Predictions of a model fitted to DFT for known or invented materials

* C₁₈H₂₄N₂O₄ (P1̄, triclinic): ML-r2SCAN + spin-orbit coupling valence spin splitting 0.0 meV
* RbAsS₂O₈ (C2/c, monoclinic): ML-r2SCAN + spin-orbit coupling valence spin splitting 0.0 meV